Surrogate-model predictions

crystal  functional  remark  work of separation (WoS) [J/m2]
MoC(10$\bar{1}$0)/ScNiSb(110)  surrogate r2SCAN+rVV10  this method failed a lab check: work of separation  3.1
SrCN$_{2}$(01$\bar{1}$2)/SrMnO$_{3}$(110)  surrogate r2SCAN+rVV10  -  1.11
Co$_{2}$FeAl(110)/Ba$_{2}$Nb$_{5}$O$_{9}$(001)  surrogate r2SCAN+rVV10  -  1.73
TiRe(100)/Y$_{4}$C$_{5}$(100)  surrogate r2SCAN+rVV10  -  2.73
SrPd$_{2}$(111)/CaMg$_{2}$N$_{2}$(0001)  surrogate r2SCAN+rVV10  this method failed a lab check: work of separation  1.13
Nb$_{3}$Al$_{2}$C(110)/Cs$_{2}$SnCl$_{6}$(110)  surrogate r2SCAN+rVV10  this method failed a lab check: work of separation  1.33
Pb(110)/CaTi$_{2}$O$_{4}$(010)  surrogate r2SCAN+rVV10  -  1.24
P-3m1 Ta2C(10-10) on P63/mmc C(0001)  surrogate r2SCAN+rVV10  -  1.87
I4/mcm Co2B(101) on Ccce AuSn4(001)  surrogate r2SCAN+rVV10  -  2.6
CdP$_{2}$(010)/KAlF$_{4}$(001)  surrogate r2SCAN+rVV10  -  0.48
Rh(111)/RuAs$_{2}$(010)  surrogate r2SCAN+rVV10  this method failed a lab check: work of separation  3.14
HfTe$_{3}$(001)/V$_{3}$Ge(110)  surrogate r2SCAN+rVV10  -  2.49